Estimated by a model fitted to DFT

At the estimated r2SCAN level, diffusion of interstitial nitrogen in α-quartz SiO2 (q = +3) shows a migration barrier of 1.36 eV.
According to surrogate HSE06, B on Si's site next to Ta on Si's site in Si2N2O (Cmc21) (remark: shallow levels aren't counted) has a (+1/0) charge transition level above the VBM of 0.42 eV.
According to estimated HSE06, a titanium atom occupying a calcium lattice site adjacent to interstitial fluorine in α-CaF2 has a complex binding energy for neutral pair from neutral constituents (isolated defects minus complex) of 5.32 eV.
At the estimated HSE06 level, Hf on Si's site next to interstitial Cr in beta-Si3N4 (P63/m) shows a complex binding energy for Hf_Si[0] + Cr_i[+2] -> (Hf_Si–Cr_i)[+2] (isolated defects minus complex) of 0.5 eV.
According to surrogate r2SCAN, diffusion of the As_Ta-V_Ta complex in rock-salt TaC has a migration barrier of 4.41 eV.
According to ML-HSE06, Lu on Mo's site next to Sb on Mo's site in 2H-MoS2 (P63/mmc) has a complex binding energy for neutral pair from neutral constituents (isolated defects minus complex) of -0.06 eV.
According to ML-HSE06, Be on Al's site next to Br on N's site in wurtzite AlN (P63mc) (remark: shallow levels aren't counted) has a (+1/-1) charge transition level above the VBM of 4.91 eV.
According to ML-predicted HSE06, the fluorine interstitial adjacent to the nitrogen interstitial in monoclinic ZrO2 (P21/c, #14) has a complex binding energy for Fermi level in the middle of the gap (isolated defects minus complex) of 0.83 eV.